A fitted model's guesses for known or invented materials:

1. junction between Zn0.6875Hg0.3125Se and Cd0.25Mg0.75S0.375Se0.625, strained to InP (001): ML-HSE06+SOC (remark: this method failed a lab check) valence band offset Ev(Hg0.3125Zn0.6875Se) − Ev(Cd0.25Mg0.75S0.375Se0.625) 0.96 eV